Approximate values from a learned model for known or invented materials (not simulated directly):

We ran ML-r2SCAN on the (011) face of Tm₂MnFeO₆ [P2₁/c] and found that its γ_surf is 1.44 J/m^2.